Zr(SrF4)2 [C2/c]
functional: ML-r2SCAN+U+rVV10
remark: without LO-TO splitting
highest zone-center phonon frequency: 547 cm-1

Ba4Sr2Al3GaB2O15 [R3c]
functional: ML-DFT (r2SCAN)
remark: without LO-TO splitting
highest zone-center phonon frequency: 1175 cm-1

K3In2AgO5 [R-3m]
functional: ML-r2SCAN+U
remark: without LO-TO splitting
highest zone-center phonon frequency: 589 cm-1

NaVO(SbO4) [P21/c]
functional: ML-r2SCAN+U
remark: without LO-TO splitting
highest zone-center phonon frequency: 906 cm-1

Pb(OH)2·H2O [P1]
functional: ML-DFT (r2SCAN)
remark: without LO-TO splitting
highest zone-center phonon frequency: 3775 cm-1

Ca5Ga2ReP10 [Immm]
functional: ML-r2SCAN+rVV10
remark: without LO-TO splitting
highest zone-center phonon frequency: 444 cm-1

CaSr2Sb2 [P-3m1]
functional: ML-r2SCAN+rVV10
remark: without LO-TO splitting
highest zone-center phonon frequency: 162 cm-1

YMnNi2Sb2As3 [F-43m]
functional: ML-DFT (r2SCAN)
remark: without LO-TO splitting
highest zone-center phonon frequency: 245 cm-1

LiPS3 [C2/m]
functional: ML-DFT (r2SCAN)
remark: without LO-TO splitting
highest zone-center phonon frequency: 630 cm-1

Pd9Zr2Au [P4/mmm]
functional: ML-DFT (r2SCAN)
remark: without LO-TO splitting
highest zone-center phonon frequency: 222 cm-1

K3In [P63/mmc]
functional: ML-r2SCAN+rVV10
remark: without LO-TO splitting
highest zone-center phonon frequency: 135 cm-1

Cu2MnGaO4 [P3m1]
functional: ML-r2SCAN+rVV10
remark: without LO-TO splitting
highest zone-center phonon frequency: 717 cm-1

LaCe7Cu8S8O8 [Cc]
functional: ML-DFT (r2SCAN)
remark: without LO-TO splitting
highest zone-center phonon frequency: 516 cm-1

RbLi2ErI6 [C2]
functional: ML-r2SCAN+rVV10
remark: without LO-TO splitting
highest zone-center phonon frequency: 235 cm-1

Ca4HoO(AlO3)3 [Cm]
functional: ML-DFT (r2SCAN)
remark: without LO-TO splitting
highest zone-center phonon frequency: 868 cm-1

Sn2ScAlSe5 [Cmc21]
functional: ML-r2SCAN+rVV10
remark: without LO-TO splitting
highest zone-center phonon frequency: 406 cm-1

FeSiAs3O11 [R-3c]
functional: ML-r2SCAN+U
remark: without LO-TO splitting
highest zone-center phonon frequency: 1069 cm-1

InSi4Sn4O [Ccce]
functional: ML-DFT (r2SCAN)
remark: without LO-TO splitting
highest zone-center phonon frequency: 570 cm-1

AlB2-type HoB2
functional: ML-DFT (r2SCAN)
remark: without LO-TO splitting
highest zone-center phonon frequency: 659 cm-1

H2Se4O9 [P1]
functional: ML-DFT (r2SCAN)
remark: without LO-TO splitting
highest zone-center phonon frequency: 3247 cm-1

KBePO4 [Pna21]
functional: ML-DFT (r2SCAN)
remark: without LO-TO splitting
highest zone-center phonon frequency: 1209 cm-1

ZnTiIrPt [F-43m]
functional: ML-DFT (r2SCAN)
remark: without LO-TO splitting
highest zone-center phonon frequency: 228 cm-1

Ag2ZrS3 [C2/m]
functional: ML-r2SCAN+rVV10
remark: without LO-TO splitting
highest zone-center phonon frequency: 341 cm-1

NaAgH6PbO6 [Pmn21]
functional: ML-r2SCAN+rVV10
remark: without LO-TO splitting
highest zone-center phonon frequency: 3562 cm-1